Estimated by a model fitted to DFT

With surrogate HSE06, we obtain for one Lu atom in place of a host In atom as a nearest neighbour of Sr at a site normally held by In in zinc-blende InP (remark: shallow levels aren't counted) a transition level below conduction band (+1/-1) of 1.25 eV. Calculations on the nearest-neighbour pair of an interstitial F atom and the B_C substitutional defect in 4H-SiC (P63mc) with ML-HSE06 (remark: shallow levels aren't counted) yield a charge transition level (0/-2) below the conduction band minimum of 1.07 eV. Calculations on a nearest-neighbor pair of W on the In site and Cl on the O site in bixbyite In2O3 with estimated HSE06 (remark: shallow levels aren't counted) yield a distance of the +3/+2 level below the conduction band of 0.25 eV. Calculations on Nb on the Hf sublattice with the B_Hf substitutional defect as its nearest neighbour in monoclinic HfO2 (P21/c) with surrogate HSE06 (remark: shallow levels aren't counted) yield an energy of the -2/-3 transition below the conduction band bottom of 0.37 eV. Calculations on C on Se's site next to Sr on Zn's site in zinc-blende ZnSe (F-43m) with ML-HSE06 (remark: shallow levels aren't counted) yield a CBM-referenced depth of ε(+2/0) of 2.29 eV. With ML-HSE06, we obtain for a single Ga atom replacing W directly beside a vacancy on the W sublattice in bulk 2H-WSe2 (remark: shallow levels aren't counted) a ε(0/-1) measured down from the conduction band edge of 1.03 eV. Calculations on the O_As-Cr_i complex in zinc-blende GaAs (F-43m) with estimated HSE06 (remark: shallow levels aren't counted) yield a distance of the +1/0 level below the conduction band of 0.63 eV. Calculations on As occupying one Si site as a nearest neighbour of an extra Na atom between lattice sites in zinc-blende SiGe (an ordered alloy) with ML-HSE06 (remark: shallow levels aren't counted) yield a +2/0 transition level relative to the CBM (downward) of 0.25 eV. With surrogate HSE06, we obtain for the Co interstitial next to the vanadium interstitial in cassiterite (O$_{2}$Sn) (remark: shallow levels aren't counted) a transition level below conduction band (+1/0) of 0.17 eV. Calculations on the first-neighbour pair formed by F substituting for P and one F atom in place of a host P atom in zinc-blende GaP with ML-estimated HSE06 (remark: shallow levels aren't counted) yield a transition level below conduction band (0/-1) of 0.25 eV. With estimated HSE06, we obtain for a Cr atom at an interstitial site beside substitutional N on the O sublattice in theta-Al2O3 (remark: shallow levels aren't counted) a ε(+2/+1) measured down from the conduction band edge of 4.43 eV. Calculations on a nearest-neighbor pair of a Ta_B substitution and a C_As substitution in c-BAs with estimated HSE06 (remark: shallow levels aren't counted) yield a charge transition level (+1/0) below the conduction band minimum of 0.73 eV.